Estimated by a model fitted to DFT

crystal	space group	system	method	result
wurtzite GaN	P63mc	Ca on Ga's site next to interstitial N	ML-predicted hybrid DFT (HSE06)	binding energy (positive if they attract) (Ca_Ga(0) + N_i(+1) → Ca_Ga–N_i(+1)) 1.38 eV
monoclinic ZrO2	P21/c	B on Zr's site next to Ba on Zr's site	ML-hybrid DFT (HSE06)	binding energy (positive if they attract) (B_Zr(-1) + Ba_Zr(-2) → B_Zr–Ba_Zr(-3)) 0.89 eV